Surrogate-model predictions

ML-HSE06 predicts that an interstitial Na atom with Ta on the In sublattice as its nearest neighbour in zinc-blende InP has a binding energy (positive if they attract) (between neutral defects) of 0.16 eV.

ML-HSE06 predicts that a vacancy left by a missing Al atom with one Li atom in an interstitial position as its nearest neighbour in wurtzite AlN has a binding energy for all-neutral constituents of 6.02 eV.

ML-HSE06 predicts that the Ge_Mo-N_i complex in 2H-MoS2 in P63/mmc (remark: shallow levels aren't counted) has a ε(0/-1) referenced to the valence band edge of 0.38 eV.

ML-HSE06 gives the Be_Al-Ge_Al complex in α-Al2O3 in R-3c a binding energy of the neutral pair of 5.48 eV.

ML-estimated HSE06 predicts that the Al_Si-Ta_Si complex in sinoite (Si2N2O) has a binding energy of the 0 complex of 0.89 eV.

ML-predicted HSE06 gives the Ge_Zr-Sb_Hf pair in HfZrO4 in Pc (an ordered alloy) (remark: shallow levels aren't counted) a -1/-3 thermodynamic level (from VBM) of 4.3 eV.

ML-estimated HSE06 gives one In atom in place of a host C atom immediately neighbouring the B_C substitutional defect in 3C-SiC an association energy for B_C(0) + In_C(+1) → B_C–In_C(+1) of 1.43 eV.

estimated HSE06 gives the Zn_Si substitutional defect and S on the O sublattice side by side in zircon, ZrSiO4 an energy released by the reaction S_O(0) + Zn_Si(-2) → S_O–Zn_Si(-2) of 0.53 eV.

ML-estimated HSE06 gives the nearest-neighbour pair of Ti substituting for Zn and the K_Ga substitutional defect in crystalline InGaZnO4, with Ga and Zn ordered in rows a binding energy (positive if they attract) (K_Ga(0) + Ti_Zn(+2) → K_Ga–Ti_Zn(+2)) of 0.37 eV.

surrogate HSE06 gives a single Cr interstitial with an extra Li atom between lattice sites as its nearest neighbour in alpha-quartz SiO2 (remark: shallow levels aren't counted) a +2/+1 ionization level above the VBM of 3.39 eV.

ML-HSE06 predicts that molybdenum in place of one hafnium atom next to a beryllium interstitial in monoclinic HfO2 has a fixed-charge binding energy for Mo_Hf(-1) + Be_i(-2) → Mo_Hf–Be_i(-3) of 0.8 eV.

surrogate HSE06 gives Al on the Ca sublattice paired with B at a site normally held by Ca at nearest-neighbour distance in fluorite CaF2 (remark: shallow levels aren't counted) a transition level above valence band (-2/-3) of 9.36 eV.

ML-HSE06 predicts that the Cd_Cu-K_i complex in cuprite Cu2O (remark: shallow levels aren't counted) has a (+2/+1) level measured from the valence band maximum of 0.99 eV.

surrogate HSE06 predicts that Ta in place of one In atom beside S on the As site in In0.5Ga0.5As, with In and Ga in alternate (001) planes (the real alloy is mostly random) has a binding energy for S_As(+1) + Ta_In(0) → S_As–Ta_In(+1) of 0.25 eV.

ML-predicted HSE06 predicts that K on Si's site next to Zr on Si's site in β-Si3N4 (remark: shallow levels aren't counted) has a transition level for -2/-3 relative to the VBM of 2.77 eV.

surrogate HSE06 predicts that a complex of phosphorus substituting for gallium and zirconium at a gallium site in zinc-blende GaAs has a complex binding energy, P_Ga(+2) + Zr_Ga(+1) → P_Ga–Zr_Ga(+3) of -0.51 eV.